* calcium antimonide CaSb₅ in C2/m, no. 12: ML-r2SCAN+rVV10 ωp 4.93 eV
* Li-Ta-Co-Ga compound LiTaCoGa in F-43m, no. 216, Mg-on-Li substitution (Mg_Li), in the growth environment that most promotes this defect: ML-r2SCAN with HSE06 band edges (remark: further charges may be stable) E_form (EF at midgap) 0.96 eV
* (SiO₂)₀.₆₉₃(Al₂O₃)₀.₃₀₇ glass: ML-DFT (r2SCAN) (remark: a learned potential made the glass) predicted Eg (with band tails) 4.59 eV
* yttrium titanium carbide YTiC₂ in Amm2, no. 38: ML-DFT (r2SCAN) G-modulus 101 GPa
* lanthanum bismuth oxide La₃Bi₅O₁₂ in I-43m, no. 217: ML-DFT (r2SCAN) conduction-band effective mass 3.1 m0
* barium aluminum fluoride Ba₃Al₂F₁₂ in Pnnm, no. 58, S-on-F substitution (S_F): ML-r2SCAN with HSE06 band edges (remark: further charges may be stable) (+/0) donor level above the valence band 3.59 eV
* indium gallium chromium oxide In₂GaCrO₆ in P2₁/c, no. 14: ML-r2SCAN+U bulk modulus K 210 GPa
* CaTaBO₅ in Pbam, no. 55: ML-DFT (r2SCAN) mh* 3.14 m0
* LiBiO2 in C2/c: ML-DFT (r2SCAN) conduction-band effective mass 0.43 m0
* amorphous Sc75Y15As10 oxide: ML-DFT (r2SCAN) (remark: a learned potential made the glass) per-atom formation energy -3.35 eV atom⁻¹
* TlCl (thallium chloride) in Cmcm, no. 63: ML-DFT (r2SCAN) G-modulus 7.1 GPa
* Au in Pd at 650 K: ML-DFT (r2SCAN) GB segregation free energy -0.15 eV
* P63mc InN(10-10) on I4/mmm MoSi2(110): ML-r2SCAN+rVV10 (remark: this method failed a lab check) interfacial work of separation 2.34 J/m²
* monolayer GaTe on TiSe2: ML-r2SCAN+rVV10 work per unit area to rigidly separate the interface 0.25 J/m²
* glassy Fe₄₅Ni₂₆Ti₂₂P₇: ML-DFT (r2SCAN) (remark: a learned potential made the glass) energy of formation ΔEf -0.17 eV atom⁻¹
* (HfO₂)₀.₆₅(MgO)₀.₃₅ glass: ML-r2SCAN with HSE06's shift (remark: a learned potential made the glass; this method failed a lab check) predicted Tauc gap 5.59 eV
* HfSe₂ monolayer/Au (110): ML-r2SCAN+rVV10 with HSE06 band edges (remark: this method failed a lab check) n-type SBH 0.23 eV
* ordered SbTe₀.₅S₂.₅ in C2/c, no. 15, (100) slab: ML-DFT (r2SCAN) IP 5.61 eV
* Hf₄GeC₂ in Imm2, no. 44: ML-r2SCAN+rVV10 predicted electronic band gap 0.00 eV
* Hf4TaC4 in I4/m: ML-DFT (r2SCAN) resistivity ρ at 300 K 26.7 μΩ-cm
* Ba₂P₂S₆·10H₂O in P-1, no. 2: ML-r2SCAN+rVV10 bulk modulus K 26.2 GPa
* mercury antimonide Hg₁₂Sb in Im-3, no. 204: ML-DFT (r2SCAN) E_form 0.04 eV atom⁻¹
* RhAsS in Pmn2₁, no. 31, interstitial H atom (Hᵢ): ML-r2SCAN with HSE06 band edges (remark: further charges may be stable) (+/0) donor level above the valence band 0.88 eV
* TlGaTe2 in C2, N on Tl's site, in the growth that favours it most: ML-r2SCAN with HSE06 band edges (remark: further charges may be stable) E_form (EF at midgap) 2.54 eV